Machine-learning estimates, not calculations

monoclinic HfO2, complex of vanadium at an interstitial site and H at an interstitial site / estimated HSE06 / association energy (energy cost of separating the pair) for n-type limit, E_F = E_c 0.06 eV
4H-SiC, complex of a Ti atom occupying a Si lattice site and a Sc atom occupying a C lattice site / ML-HSE06 / association energy (energy cost of separating the pair) for neutral defects 0.91 eV
diamond cubic Si, complex of Pd on a lattice site and P on a lattice site / surrogate HSE06 / association energy (energy cost of separating the pair) for neutral defects 1.14 eV
wurtzite ZnO in P63mc, Hf on Zn's site next to Sb on Zn's site / estimated HSE06 / association energy (energy cost of separating the pair) for (Hf(Zn)-Sb(Zn))⁺⁵ from Hf(Zn)⁺² + Sb(Zn)⁺³ -2.29 eV
ordered Hf0.5Zr0.5O2 in Pc, No. 7, complex of a Ge atom occupying a Hf lattice site and a Fe atom occupying a Zr lattice site, chemically ordered alloy / surrogate HSE06 / association energy (energy cost of separating the pair) for (Fe(Zr)-Ge(Hf))⁻⁵ from Fe(Zr)⁻³ + Ge(Hf)⁻² -0.53 eV
monoclinic ZrO2 in P21/c, Be on Zr's site next to Si on Zr's site / ML-estimated HSE06 / association energy (energy cost of separating the pair) for E_F = E_v + E_g/2 0.74 eV
alpha-quartz SiO2 in P3221, No. 154, complex of a Li atom occupying a Si lattice site and a Ga atom occupying an O lattice site / ML-HSE06 / association energy (energy cost of separating the pair) for neutral defects 8.92 eV
wurtzite AlN in P63mc, No. 186, complex of a Zr atom occupying an Al lattice site and a Cl atom occupying a N lattice site / estimated HSE06 / association energy (energy cost of separating the pair) for (Cl(N)-Zr(Al))⁺¹ from Cl(N)⁺¹ + Zr(Al)⁰ 1.56 eV
zinc-blende BN, complex of Cu at an interstitial site and a Be atom occupying a B lattice site / estimated HSE06 / association energy (energy cost of separating the pair) for (Be(B)-Cu(i))⁰ from Be(B)⁻¹ + Cu(i)⁺¹ 1.37 eV
corundum (Al2O3), complex of a Li atom occupying an Al lattice site and a Br atom occupying an O lattice site / surrogate HSE06 / association energy (energy cost of separating the pair) for neutral defects 8.62 eV
bixbyite In2O3 in Ia-3, Fe on In's site next to Se on O's site / ML-predicted HSE06 / association energy (energy cost of separating the pair) for neutral defects 0.42 eV
β-Si3N4 in P63/m, C on N's site next to interstitial C / surrogate HSE06 / association energy (energy cost of separating the pair) for p-type limit, E_F = E_v 1.13 eV
cubic GaAs, complex of a Sn atom occupying a Ga lattice site and a Ba atom occupying a Ga lattice site / ML-predicted HSE06 / association energy (energy cost of separating the pair) for p-type limit, E_F = E_v -0.1 eV